{"formula": "Pt₈CaC₅", "sg": "C2/m, monoclinic", "xc": "ML-r2SCAN", "daylight through a 10 nm film [%]": 27.4}
{"formula": "NiTiVO₆", "sg": "P1, triclinic", "xc": "ML-r2SCAN", "distance to the next conduction band of its spin [eV]": 0.40}
{"formula": "ZnPt₇Te₂", "sg": "I4/mmm, tetragonal", "xc": "ML-r2SCAN", "rms Fermi velocity [×10⁵ m/s]": 4.53}
{"formula": "KPb₂PuCl₈", "sg": "P2/m, monoclinic", "xc": "ML-r2SCAN+rVV10", "electron density of states mass [m_e]": 12.9}